Q: What does an ML model of the study of a defect (r2SCAN, against HSE06's band edges) give for a H interstitial defect (H_i) in calcium metasilicate (C2/c, monoclinic) (remark: further charges may be stable)?
A: The defect formation energy (DFE) with EF at the center of the band gap, under defect-favoring growth conditions is 1.1 eV.